Machine-learning estimates, not calculations

ML-r²SCAN+rVV10 predicts that a hexagonal LiPd(0001)/hexagonal YB2(11-20) junction has a work of separation of 3.1 J m-2.
ML-r²SCAN+rVV10 gives a P-Ti3AlC(110)/face-centered cubic Pt(111) junction a work of separation of 6.24 J m-2.
ML-r²SCAN+rVV10 gives a monoclinic LaTaO4(001)/double perovskite Ca3WO6(010) junction a work of separation of 1.71 J m-2.
ML-r²SCAN+rVV10 gives a tetragonal ZrH2(101)/rhombohedral Ga3PO7(11-20) junction (remark: this method failed a lab check: work of separation) a work of separation of 2.52 J m-2.
ML-r²SCAN+rVV10 predicts that Fm-3m PtIn2(110) on I41/amd TiO2(101) (remark: this method failed a lab check: work of separation) has a work of separation of 0.58 J m-2.
ML-r²SCAN+rVV10 gives a cubic Tl2PtCl6(111)/orthorhombic Ca2SnO4(010) junction a work of separation of 0.88 J m-2.
ML-r²SCAN+rVV10 gives a face-centered cubic Rh(111)/rhombohedral NaHoS2(10-14) junction (remark: this method failed a lab check: work of separation) a work of separation of 1.55 J m-2.
ML-r²SCAN+rVV10 predicts that Ir(111) on Al-ended Nb2AlC(0001) (211 MAX structure) (remark: this method has passed no lab check, and failed one on pairs that react) has a work of separation of 5.15 J m-2.
ML-r²SCAN+rVV10 predicts that a body-centered cubic Li(110)/cubic SrMg(110) junction has a work of separation of 1.01 J m-2.
ML-r²SCAN+rVV10 gives a monoclinic ScAl3N4(010) [wurtzite (11-20)]/orthorhombic LaInO3(110) junction a work of separation of 2.35 J m-2.
ML-r²SCAN+rVV10 predicts that a C-type Lu2Si2O7(110)/tetragonal K2PtCl4(111) junction has a work of separation of 0.44 J m-2.
ML-r²SCAN+rVV10 predicts that Ga(010) on TaN(001) (rock salt structure) (remark: this method has passed no lab check, and failed one on pairs that react) has a work of separation of 1.83 J m-2.
ML-r²SCAN+rVV10 predicts that Fm-3m SrO(100) on I41/a CaMoO4(101) has a work of separation of 0.66 J m-2.
ML-r²SCAN+rVV10 predicts that a cubic Co2MnSi(111)/D0a Cu3Al(100) junction has a work of separation of 3.38 J m-2.
ML-r²SCAN+rVV10 predicts that P-62m Pt2Ge(10-10) on Pmmn Cu3Sn(001) has a work of separation of 2.55 J m-2.
ML-r²SCAN+rVV10 predicts that Pm-3m HoMg(100) on R-3m Bi2GeTe4(0001) (remark: this method failed a lab check: work of separation) has a work of separation of 2.31 J m-2.
ML-r²SCAN+rVV10 predicts that a cubic C(100)/hexagonal AlN(10-10) junction has a work of separation of 3.08 J m-2.
ML-r²SCAN+rVV10 gives litharge-structured PbO(001) with a Pt(111) overlayer (remark: this method failed a lab check: a work of adhesion's change between two substrates) a work of separation of 1.19 J m-2.
ML-r²SCAN+rVV10 predicts that a cubic LaPb3(110)/B1 LaBi(100) junction has a work of separation of 1 J m-2.
ML-r²SCAN+rVV10 predicts that a tetragonal TiAlN2(110) [rock salt (100)]/orthorhombic perovskite BaPbO3(100) junction (remark: this method failed a lab check: work of separation) has a work of separation of 3.55 J m-2.
ML-r²SCAN+rVV10 predicts that a rhombohedral KSmS2(0001)/cubic Tl2PtCl6(111) junction has a work of separation of 0.43 J m-2.
ML-r²SCAN+rVV10 gives a cubic YP(100)/cubic YPt3(110) junction a work of separation of 3.16 J m-2.
ML-r²SCAN+rVV10 gives P4/mbm Hf3Ge2(111) on I4/mcm Co2B(101) a work of separation of 4.28 J m-2.
ML-r²SCAN+rVV10 predicts that Fm-3m HoN(100) on P-421m BaS3(001) has a work of separation of 0.79 J m-2.